Surrogate-model predictions

Within surrogate r²SCAN+rVV10, aluminum tantalate (001) (Pbcn)/strontium selenide (100) (Fm-3m) is found to have a work of separation of 0.83 J/m². Within surrogate r²SCAN+rVV10, the calcium (111)/indium tantalate (−111) interface (remark: this method failed a lab check: a work of adhesion's change between two substrates) is found to have a work of separation of 3.03 J/m². Within surrogate r²SCAN+rVV10, Cu3Al (001) (Pmmn)/calcium tungstate (101) (I4_1/a) (remark: this method failed a lab check: work of separation) is found to have a work of separation of 0.67 J/m². Within surrogate r²SCAN+rVV10, P63/mmc RhTe(10-10) on P63/mmc CaIn2P2(10-10) (remark: this method failed a lab check: work of separation) is found to have a work of separation of 0.97 J/m². Within surrogate r²SCAN+rVV10, sodium (110) (Im-3m)/magnesium hydride (101) (P4_2/mnm) (remark: this method failed a lab check: work of separation) is found to have a work of separation of 0.51 J/m². CoAl(110) on TiSi-ended Ti5Si3(0001) (Mn5Si3 structure) was studied in surrogate r²SCAN+rVV10 (remark: this method has passed no lab check, and failed one on pairs that react), where its work of separation equals 3.44 J/m². Within surrogate r²SCAN+rVV10, HfRu (100) (Pm-3m)/Ag2BaS2 (0001) (P-3m1) (remark: this method failed a lab check: work of separation) is found to have a work of separation of 2.03 J/m². Within surrogate r²SCAN+rVV10, Pt2Ge (10-10) (P-62m)/iron disulfide (100) (Pa-3) (remark: this method failed a lab check: work of separation) is found to have a work of separation of 1.59 J/m².